Estimates for ideal, clean interfaces

1. cubic GaN (111)A with a hexagonal K3As (0001) overlayer: surrogate r2SCAN+rVV10 ideal work of separation 0.92 J/m²
2. P63/mmc Mg(10-10) on R-3m MoB2(10-14): surrogate r2SCAN+rVV10 ideal work of separation 2.45 J/m²
3. Pnma BaCu2Se2(001) on I41/amd YPO4(110): surrogate r2SCAN+rVV10 ideal work of separation 0.61 J/m²
4. trigonal TiS2 (0001) with a cubic PbS (100) overlayer: surrogate r2SCAN+rVV10 ideal work of separation 0.54 J/m²
5. Sr-terminated SrHfO3 (010) covered by CuZn (110): surrogate r2SCAN+rVV10 (remark: this method failed a lab check: a work of adhesion's change between two substrates) ideal work of separation 1.05 J/m²
6. rhombohedral BaTiO3 (11-20) with an orthorhombic Sr2Ta2O7 (010) overlayer: surrogate r2SCAN+rVV10 ideal work of separation 1.06 J/m²
7. cubic Fe3O4 (110) with a tetragonal SrGa4 (101) overlayer: surrogate r2SCAN+rVV10 ideal work of separation 1.45 J/m²
8. cubic NiMnSb (111) with a cubic TbAs (100) overlayer: surrogate r2SCAN+rVV10 ideal work of separation 2 J/m²
9. cubic HfO2 (111) with a cubic CoSi (111) overlayer: surrogate r2SCAN+rVV10 (remark: this method failed a lab check: work of separation) ideal work of separation 1.87 J/m²
10. hexagonal CuS (0001) with a tetragonal Ta2Se (001) overlayer: surrogate r2SCAN+rVV10 ideal work of separation 0.71 J/m²
11. orthorhombic Cr3C (011) with a cubic VRh3 (100) overlayer: surrogate r2SCAN+rVV10 ideal work of separation 5.37 J/m²
12. cubic VIr3 (100) with a cubic ThRh3 (100) overlayer: surrogate r2SCAN+rVV10 ideal work of separation 6.07 J/m²
13. Pm-3m SrHg(100) on Fm-3m Au(111): surrogate r2SCAN+rVV10 ideal work of separation 2.29 J/m²
14. cubic C (110) with an orthorhombic VB (010) overlayer: surrogate r2SCAN+rVV10 (remark: this method failed a lab check: work of separation) ideal work of separation 5.43 J/m²
15. V(110) on WSi2(001) (molybdenum disilicide structure): surrogate r2SCAN+rVV10 (remark: this method has passed no lab check, and failed one on pairs that react) ideal work of separation 4.81 J/m²
16. orthorhombic HfSi2 (001) with a trigonal Sb2Te (0001) overlayer: surrogate r2SCAN+rVV10 ideal work of separation 0.79 J/m²